Machine-learning estimates, not calculations

monoclinic HfO2, complex of a single W atom replacing Hf and the Ta_Hf substitutional defect at nearest-neighbour separation | ML-estimated HSE06 | fixed-charge binding energy (q = +2): -0.12 eV